Machine-learning estimates, not calculations

ML-DFT-HSE06 predicts that the complex formed by C substituting for Hf and F in an interstitial position (C_Hf–Fᵢ) in ferroelectric orthorhombic hafnia (remark: shallow levels aren't counted) has a (-6/-5) level relative to the valence band maximum of 6.04 eV.
ML-estimated DFT-HSE06 gives the complex formed by Cl substituting for C and K in an interstitial position (Cl_C–Kᵢ) in 4H-silicon carbide (P6₃mc) (remark: shallow levels aren't counted) a (+1/+2) level relative to the valence band maximum of 2.03 eV.
ML-estimated DFT-HSE06 predicts that the complex formed by Se substituting for O and C in an interstitial position (Se_O–Cᵢ) in corundum (aluminum oxide) (remark: shallow levels aren't counted) has a (-2/-1) level relative to the valence band maximum of 5.59 eV.